Estimated by a model fitted to DFT

We ran estimated r2SCAN+rVV10 on TbZn(100) grown on NiSi(001) and found that its work of separation is 3.49 J/m². We ran estimated r2SCAN+rVV10 on P4/mmm NbIr(101) on Fm-3m NaBr(100) (remark: this method failed a lab check: work of separation) and found that its work of separation is 0.56 J/m². We ran estimated r2SCAN+rVV10 on AuSn₄(010) grown on PmPo(100) and found that its work of separation is 1.14 J/m². When SrHg(110) grown on BeTe(110) is calculated with estimated r2SCAN+rVV10 (remark: this method failed a lab check: work of separation), the work of separation is 0.87 J/m². We ran estimated r2SCAN+rVV10 on Pnma SrSnO3(001) on P-4m2 AlInAs2(100) [zincblende (110)] and found that its work of separation is 1.97 J/m². We ran estimated r2SCAN+rVV10 on ZrRh₃(110) grown on CdTe(110) (remark: this method failed a lab check: work of separation) and found that its work of separation is 2 J/m². We ran estimated r2SCAN+rVV10 on Ni(100) grown on K₂PdCl₆(100) (remark: this method failed a lab check: work of separation) and found that its work of separation is 0.7 J/m². We ran estimated r2SCAN+rVV10 on Sc₃InN(110) grown on V₂GaC(0001) and found that its work of separation is 2.45 J/m². When PtCoO₂(011̄2) grown on Na(110) is calculated with estimated r2SCAN+rVV10, the work of separation is 1.59 J/m². When Fm-3m Pd(110) on I4/mmm Dy2O2Te(103) is calculated with estimated r2SCAN+rVV10 (remark: this method failed a lab check: work of separation), the work of separation is 1.82 J/m². We ran estimated r2SCAN+rVV10 on SrBi₂O₄(100) grown on trigonal GeO₂(101̄1) and found that its work of separation is 0.45 J/m². We ran estimated r2SCAN+rVV10 on NiGe(001) grown on BeO(101̄0) (remark: this method failed a lab check: work of separation) and found that its work of separation is 0.6 J/m².